Properties predicted by machine learning

formula  symmetry  case  theory  remark  result
CrBeEr₃S₇  P6₃  -  ML-r2SCAN and PBEsol+U  -  ε_s 17
Ni₅Ga₃/GaP(100) interface  -  -  ML-r2SCAN  -  interfacial energy γ 1.0 J/m²
CuSrBa₄Si₈B₄O₂₈  Fmm2  -  ML-PBE0  -  estimated bandgap energy 5.2 eV
Mg2Rh3Si  R3  -  ML-r2SCAN  -  bulk resistivity at room temperature 28 uOhm cm
Sr3Al on amorphous HfSiO4  -  -  ML-r2SCAN  a learned potential made the glass; this method failed a lab check  eWF 3.6 eV
Cu(110)/single-layer GeSe  -  -  ML-r2SCAN+rVV10 with HSE06 band edges  this method failed a lab check  n-type SBH 0.9 eV
HfO₂ covered by LuPb  -  -  ML-r2SCAN  a learned potential made the glass  unrelaxed W_sep 2.6 J/m²
bilayer Ta₃SI₇  -  -  ML-r2SCAN+rVV10  this method failed a lab check  work of adhesion 0.26 J/m²
ZnMgNiF6  P-1  -  ML-HSE06  -  ion-clamped dielectric constant 2.2
Pd₂CaF₆  C2/m  -  ML-r2SCAN+U  -  estimated bandgap energy 1.6 eV
PbCu₂Te₂O₆Cl₂  P2₁  Pb and Cu on each other's sites, charge: 0  ML-r2SCAN  -  total energy change on exchanging the positions of two nearby atoms 1.6 eV
Mo₂Li₃Cl₉  P6₃mc  -  ML-r2SCAN+U+rVV10  without LO-TO splitting  top zone-centre optical mode 403 cm-1
Pd₅Mo  P6̄2m  -  ML-HSE06  -  estimated bandgap energy 0.0 eV
Na3Cd2Bi5O12F18  Pnma  -  ML-r2SCAN+U and HSE06  -  ε_s 7
largely disordered NiZr on amorphous ZrO2  -  -  ML-r2SCAN  a learned potential made the glass; this method failed a lab check  eWF 3.6 eV
Mn₂NiTlO₈  P1̄  -  ML-r2SCAN+U  -  estimated bandgap energy 0.4 eV